AlBaLaMnO6 [P1, #1]; ML-r²SCAN+U; mean electron effective mass: 1.0 m_e
Ba4Mg3Zr3F26 (barium magnesium zirconium fluoride) [Cmcm, #63], F vacancy (VF); ML-DD-RSH-CAM (remark: further charges may be stable); transition level above valence band (0/-1): 9.3 eV